# Approximate values from a learned model for known or invented materials (not first-principles results)

| formula | space group | case | functional | remark | result |
|---|---|---|---|---|---|
| CaSnF4(100) surface | P4/nmm | from the bulk band edges | ML-r²SCAN+rVV10 | - | ionization energy 5.95 eV |
| ScSbPd2 | Fm-3m | (111) surface | ML-r2SCAN | - | work function 4.85 eV |
| Ba4HfTi3O12 | I4mm | vacancy-mediated O self-diffusion, ion charge: -2, path: the easiest | ML-r²SCAN on a learned potential's paths | - | migration barrier 0.65 eV |
| NdIrS | F-43m | - | ML-r²SCAN+rVV10 | - | shear modulus 33.6 GPa |
| GaSbTe | P213 | neutral vacant Te site (Va_Te), tellurium chemical potential at its upper limit | ML-r²SCAN+rVV10 | - | formation energy 2.21 eV |
| ZnCs2TeS3 | P1 | - | ML-HSE06 | - | electronic permittivity 4.15 |
| Al5FeBi2Ir4Au | R3m | - | ML-r2SCAN | - | predicted band gap 0.00 eV |
| K3Rb9H4Se8O32 | R3m | - | ML-r2SCAN | - | hole mass 30.0 m_e |
| SiW deposited on HfO2 | - | - | ML-r2SCAN | a learned potential made the glass; this method failed a lab check | effective work function 3.98 eV |
| Cs2Mn | P-3m1 | (01-13) surface | ML-r²SCAN+rVV10 | - | work function 1.98 eV |
| NaCaYWO6 | F-43m | - | ML-r2SCAN | - | mean electron effective mass 0.79 m_e |
| amorphous Ge15Ta54S31 | - | - | ML-r²SCAN+rVV10 | a learned potential made the glass | density 11.39 g/cm³ |